Neural-network predictions for materials that may not exist

Mg₂K₅F₁₂ (space group No. 2) by ML-r2SCAN meta-GGA → hole mass 17.4 m_e
AgCd₂GaSe₄ (space group No. 121) by ML-r2SCAN meta-GGA → hole mass 0.79 m_e
ordered LiSe₀.₅S₁.₅ (space group No. 12) by ML-r2SCAN+rVV10 → hole mass 0.87 m_e
Mg₂BN₂F (space group No. 42) by ML-r2SCAN+rVV10 → hole mass 1.64 m_e
AgScMo₂O₈ (space group No. 164) by ML-r2SCAN meta-GGA → hole mass 8.3 m_e
CdUBr6 (space group I41cd) by ML-r2SCAN+U+rVV10 → hole mass 11.7 m_e
RbReCl4 (space group P3) by ML-r2SCAN+rVV10 → hole mass 18.8 m_e
Ba₂Ti₃O₈ (space group No. 12) by ML-r2SCAN meta-GGA → hole mass 2.09 m_e
Ba₃H₈CN₆ (space group No. 62) by ML-r2SCAN meta-GGA → hole mass 3.8 m_e
Ba2AuP (space group Fm-3m) by ML-r2SCAN+rVV10 → hole mass 0.34 m_e
Sm₂FeGe₆H₉C₃O₁₈ (space group No. 167) by ML-r2SCAN+rVV10 → hole mass 6.3 m_e
Rb3IrO4 (space group I4/mmm) by ML-r2SCAN meta-GGA → hole mass 11.8 m_e
TeN2 (space group Pmc21) by ML-r2SCAN+rVV10 → hole mass 0.70 m_e
Tl₂HgCl₂F₂ (space group No. 139) by ML-r2SCAN meta-GGA → hole mass 1.34 m_e
La₂MnAlS₆ (space group No. 14) by ML-r2SCAN meta-GGA → hole mass 1.56 m_e
Cs₃Sb₇O₁₉ (space group No. 2) by ML-r2SCAN+rVV10 → hole mass 11.0 m_e
NaNi2TeO6 (space group R3) by ML-r2SCAN+U → hole mass 7.8 m_e
NaAg₂Br₂Cl (space group No. 36) by ML-r2SCAN+rVV10 → hole mass 2.72 m_e
Na3GaO2(O2) (space group P-1) by ML-r2SCAN meta-GGA → hole mass 9.4 m_e
PtCOI₂ (space group No. 17) by ML-r2SCAN+rVV10 → hole mass 1.18 m_e
Cs₂AuBi (space group No. 67) by ML-r2SCAN+rVV10 → hole mass 1.43 m_e
FrCoF4 (space group P-1) by ML-r2SCAN+U → hole mass 22.3 m_e
K₃ScPa₂O₈ (space group No. 164) by ML-r2SCAN meta-GGA → hole mass 2.55 m_e
KCeCuSe₃ (space group No. 63) by ML-r2SCAN+rVV10 → hole mass 2.09 m_e